Estimates, from a fitted model

Columns: ML-estimated a lattice parameter [ångströms]; ML-estimated Debye temperature [K]; ML-estimated thermal conductivity [W/(m K)]; ML-estimated bulk modulus [GPa]
HfSiRh (space group P-62m): 6.55 330 9.2 192
Ge0.64Sn0.36Bi2Te4 (space group R-3m): 4.292 154 0.66 35.7
TlH4NBr4 (space group I41/a): 9.43 128 0.483 11.0
LuGe3 (space group Pm-3m): 4.282 273 24.5 82
La1.2Sr2.7Ir0.98Te0.02O7.35 (space group R-3m): 6.47 354 1.76 120
Ho0.1Eu0.9VO4 (space group I41/amd): 7.63 387 4.55 124
Sb2Ru2O7 (space group Fd-3m): 9.82 483 6.8 199
antiperovskite CoNi3N: 3.643 340 13.8 199
Gd3Sb (space group Pm-3m): 5.014 196 4.76 49.7
Gd0.08Ce0.92Ni2Ge2 (space group I4/mmm): 4.218 296 13.1 108
Pd2.752Au0.38Tl0.0434Sn0.8246 (space group Pm-3m): 3.930 252 31.7 155
CuCoFe (space group Fm-3m): 3.606 388 69 152
ordered Rb1.5Li0.5MoO4 (space group P63mc): 6.61 235 1.40 26.5
La3AlNiS7 (space group P63): 10.15 289 1.25 61
Ti4.0768Ga0.192Cu1.0192Si2.712 (space group P63/mcm): 6.37 555 10.9 143
LaCu3 (space group Pm-3m): 4.353 225 21.0 71
SrMg6Al6Se16 (space group P-6): 9.56 257 1.36 48.7
CeMnIn (space group P-62m): 6.82 203 2.28 54
Ba2CoBrO3 (space group P4/nmm): 4.174 264 1.75 61
K2Be(TiO3)2 (space group R-3m): 6.42 468 2.62 79
CaTi0.0851Co1.3324O0.4725As2 (space group I4/mmm): 4.016 289 7.9 75
La13Ga21Ag6 (space group Im-3): 7.22 248 5.3 65
La3BiN (space group Pm-3m): 4.998 211 10.5 75
MnInSbTe4 (space group R-3m): 4.464 165 0.76 32.2